Hf3Li5K2SbTe8 (space group #176) / ML-r2SCAN+rVV10 / estimated band gap 0.8 eV
ZrCaS3 (space group #148), neutral vacancy on the S sublattice, at the S-rich extreme / ML-r2SCAN+D4 / defect formation energy 4.5 eV
a-Si-Y-B-O-N (cation ratio Si:Y:B = 77:13:10, N/(N+O) = 0.5) / ML-r2SCAN (remark: a learned potential made the glass) / static dielectric constant 8
amorphous aluminum lanthanum oxide (La/(Al+La) = 0.43) / ML-r2SCAN+rVV10 (remark: a learned potential made the glass) / density 4.7 g/cm³
Sn12GdSr2NaO16 (space group #6) / ML-r2SCAN / hole mass 1.2 m_e
BiNd3O6 (space group #148) / ML-r2SCAN+rVV10 / energy of formation -3.1 eV/atom
BiPd2 (space group #19) / ML-r2SCAN (remark: without LO-TO splitting) / top optical phonon 171 cm-1
AgCu6Zn2Y6 (space group #65) / ML-r2SCAN+rVV10 / shear modulus 25 GPa
Ir (space group #225), isolated Sn impurity / ML-r2SCAN / heat of solution from its element 0.6 eV
Ga5Pb5O14 (space group #1), (1-11) surface plane / ML-r2SCAN+U+rVV10 / surface energy 0.9 J/m2
Sn2Ba15Ge3Se20 (space group #14) / ML-r2SCAN / mean electron mass 1.6 m_e
SrSnO3/SrZr0.5Sn0.5O3 on KTaO3(001) / an ML model of a dielectric-dependent hybrid+SOC (remark: this method failed a lab check) / electron barrier from the first layer into the second 2.4 eV